Machine-learning estimates, not calculations

With ML-estimated r2SCAN+rVV10, we obtain for fcc Pt (100) with a tetragonal CrO2 (100) overlayer an ideal work of separation (W_sep) of 1.8 J/m^2.